Neural-network predictions for possibly hypothetical materials:

According to ML-HSE06 + spin-orbit coupling, the interface of ZnCdSe (Zn content 18.75%) with MgSTe (Te content 6.25%), strained to InP (001) (remark: this method failed a lab check) has a conduction band lineup (MgS0.9375Te0.0625 measured from Zn0.1875Cd0.8125Se) of 1.33 eV.
According to ML-r2SCAN meta-GGA, PtIr6Co3Fe4Ga2 in Pmma has an enthalpy of formation of -0.22 eV atom⁻¹.